Zn2ZrHfF12 (C2/m) was studied in ML-HSE06, where its predicted energy band gap equals 7.65 eV.

A neutral vacancy on the Au sublattice in Bi2Au2Sb (R-3m) (in the gold-rich limit) was studied in ML-r²SCAN+rVV10, where its ΔEf equals 0.40 eV.

Within ML-LDA, the (10-10) surface of Ti2InN (P63/mmc) is found to have a specific surface energy of 1.74 J/m².

Within ML-r²SCAN+rVV10, CdClF (P21/m) is found to have a CBM effective mass of 0.39 m_e.